Calculated results with some random noise added

Hafnium in place of one aluminum atom next to a nitrogen atom occupying an oxygen site in θ-Al2O3 (C2/m) was studied in approximate HSE06, where its pair binding energy at total charge +1 equals -0.59 eV. Within approximate HSE06, the first-neighbour pair formed by the H_i defect and a vacant O site in Hf0.5Zr0.5O2 in hafnia's polar orthorhombic form, with Hf and Zr in alternate (001) planes is found to have an energy released by the reaction v_O(0) + H_i(-1) → v_O–H_i(-1) of 0.87 eV. Y on Hf's site in monoclinic HfO2 was studied in approximate HSE06, where its 0/-1 level, VBM-referenced equals 0.42 eV. Within approximate HSE06, Cu in interstitial configuration carrying total charge +2 in GeO2 (rutile, unpaired electrons: 1) is found to have a diffusion barrier (along [0 0 1]) of 0.52 eV. Within approximate HSE06, the H interstitial with a vacancy on the Si sublattice as its nearest neighbour in 4H-SiC (P63mc) (remark: v_Si–H_i can rearrange into a lower defect; v_Si can rearrange into a lower defect) is found to have a reaction energy gain for v_Si(-2) + H_i(-1) → v_Si–H_i(-3) of 3.52 eV.